bilayer NbS3 was studied in ML-r2SCAN+rVV10 (remark: this method failed a lab check), where its work of separation equals 0.337 J/m².
Within ML-r2SCAN+U, Ti2Cr2CoMoAs3O18 in C2/c, monoclinic is found to have a hole mass of 10.4 m_e.
Sc3PdSi3 in C2/m, monoclinic was studied in ML-r²SCAN, where its plasma frequency equals 2.40 eV.
crystalline W3Zr/a-HfO2 was studied in ML-r²SCAN (remark: a learned potential made the glass; this method failed a lab check), where its effective work function equals 3.72 eV.
Na(110) on TiO2(110) (brookite structure) was studied in ML-r2SCAN+rVV10 (remark: this method failed a lab check), where its work of separation equals 1.36 J/m².
The (010) surface plane of Ba3CaZn3 in Cmcm, orthorhombic was studied in ML-r²SCAN, where its work function equals 2.23 eV.
Within ML-r²SCAN, TlLaF4 in P4/mmm is found to have a bulk modulus of 64 GPa.
bilayer ThBr2Se2 was studied in ML-r2SCAN+rVV10 (remark: this method failed a lab check), where its work of separation equals 0.222 J/m².